ML-r2SCAN with HSE06 band edges predicts that holmium on the calcium site in CaSi(BO$_{3}$)$_{2}$ [R$\bar{3}$] (remark: further charges may be stable; 4f levels left out) has a trap level E$_{t}$ − E$_{v}$ (0/-) of 6.84 eV.

ML-r2SCAN meta-GGA predicts that the (10-12) surface of Lu3Ir2Pd3Rh4 [P-3m1] has a specific surface energy of 1.97 J m⁻².

ML-r2SCAN meta-GGA gives Bi$_{3}$Lu deposited on ZrO$_{2}$ (remark: a learned potential made the glass) a work of separation W$_{sep}$ without relaxation of 1.48 J m⁻².

ML-r2SCAN+rVV10 with HSE06 band edges gives single-layer MoS$_{2}$/VS$_{2}$ (remark: this method failed a lab check) an electron injection barrier of 1.34 eV.

ML-r2SCAN meta-GGA predicts that Ir$_{3}$Sb$_{2}$Te$_{6}$ [R$\bar{3}$] has a shear elastic modulus of 53 GPa.

ML-r2SCAN+rVV10 gives Y6Bi3SbB2 [C2/m] a bulk modulus of 67 GPa.

ML-r2SCAN+rVV10 gives I4/mmm In(101) on P4bm Ba2TiSi2O8(110) (remark: this method failed a lab check) an ideal work of separation of 0.59 J m⁻².

ML-r2SCAN+rVV10 predicts that Sr$_{3}$Lu$_{4}$O$_{9}$ [R$\bar{3}$] has a predicted VBM–CBM gap of 3.81 eV.

ML-r2SCAN+rVV10 with HSE06 band edges predicts that the HfSiO$_{4}$ (101)–V (110) interface has an electron injection barrier of 2.61 eV.

ML-r2SCAN meta-GGA gives Li$_{8}$SnN$_{6}$ [P6$_{3}$cm] a r2SCAN-BTE orientationally averaged lattice thermal conductivity at 300 K in the isotopically pure limit of 4.9 W/(m K).

ML-r2SCAN meta-GGA predicts that crystalline NbW deposited on Al$_{2}$O$_{3}$, interfacial oxygen 2 nm⁻² (remark: a learned potential made the glass; this method failed a lab check) has a WF_eff of 4.13 eV.

ML-r2SCAN+rVV10 gives single-layer GaS/ZrSiTe an ideal work of separation (unrelaxed) of 0.24 J m⁻².